Machine-learning estimates, not calculations

the tetragonal Pa(110)/hexagonal Co(10-11) interface was studied in ML-predicted r2SCAN+rVV10, where its interfacial work of separation equals 5.1 J/m^2.

I41md NbAs(103) on I4/m Ga2Te5(100) was studied in ML-predicted r2SCAN+rVV10 (remark: this method failed a lab check: work of separation), where its interfacial work of separation equals 0.6 J/m^2.

Within ML-predicted r2SCAN+rVV10, Pm-3m LuPd(111) on Fm-3m Rb2Se(111) (remark: this method failed a lab check: work of separation) is found to have an interfacial work of separation of 0.6 J/m^2.

Within ML-predicted r2SCAN+rVV10, the cubic YNi₂(111)/rhombohedral Sb₂Te₃(0001) interface (remark: this method failed a lab check: work of separation) is found to have an interfacial work of separation of 2 J/m^2.

the hexagonal Ru₇B₃(10-10)/rhombohedral RbSmO₂(10-14) interface was studied in ML-predicted r2SCAN+rVV10 (remark: this method failed a lab check: work of separation), where its interfacial work of separation equals 1.7 J/m^2.

the tetragonal In(001)/cubic PrN(100) interface was studied in ML-predicted r2SCAN+rVV10 (remark: this method failed a lab check: work of separation), where its interfacial work of separation equals 0.8 J/m^2.

the orthorhombic Y₄C₅(110)/tetragonal Hf₃Si₂(100) interface was studied in ML-predicted r2SCAN+rVV10, where its interfacial work of separation equals 3.3 J/m^2.

the cubic Co₂FeGa(100)/cubic Pt(111) interface was studied in ML-predicted r2SCAN+rVV10, where its interfacial work of separation equals 4.9 J/m^2.

the cubic Ag(111)/cubic VN(100) interface was studied in ML-predicted r2SCAN+rVV10, where its interfacial work of separation equals 1.3 J/m^2.

Within ML-predicted r2SCAN+rVV10, the cubic BaNbO₃(110)/tetragonal PbTiO₃(100) interface (remark: this method failed a lab check: work of separation) is found to have an interfacial work of separation of 2.1 J/m^2.

the cubic SiGe(110)/cubic Na₂S(111) interface was studied in ML-predicted r2SCAN+rVV10, where its interfacial work of separation equals 0.3 J/m^2.

the orthorhombic CaAg(010)/trigonal La₂O₃(01-11) interface was studied in ML-predicted r2SCAN+rVV10 (remark: this method failed a lab check: work of separation), where its interfacial work of separation equals 0.9 J/m^2.